* Mn₃RhPt₄ [Cmmm]: ML-optB86b-vdW formation energy -0.26 eV atom⁻¹
* CoNiAs₄ [P2₁/c]: ML-DFT-r2SCAN formation energy -0.24 eV atom⁻¹
* Cs₃Rb₃Am₂V₂P₂O₁₆ [P3̄m1]: ML-DFT-r2SCAN formation energy -2.62 eV atom⁻¹
* SrTa₂Si₄O₁₄ [P2₁]: ML-DFT-r2SCAN formation energy -3.12 eV atom⁻¹